Surrogate-model predictions

Q: What does ML-HSE06 hybrid DFT give for C on Hf's site next to Ta on Hf's site in monoclinic HfO2 (space group P21/c) (remark: shallow levels aren't counted)?
A: The E$_{CBM}$ - E(3+/2+) is 5.45 eV.

Task: estimate the estimated HSE06 hybrid DFT result for the ($\mathrm{Al_{C}}$–$\mathrm{Be_{Si}}$) defect complex in 3C-SiC (remark: shallow levels aren't counted).
Answer: E$_{CBM}$ - E(3+/1+) 2.08 eV

Q: What does estimated HSE06 hybrid DFT give for the ($\mathrm{Mn_{Al}}$–$\mathrm{Li_{i}}$) defect complex in corundum (Al$_2$O$_3$) (remark: shallow levels aren't counted)?
A: The E$_{CBM}$ - E(0/1-) is 1.4 eV.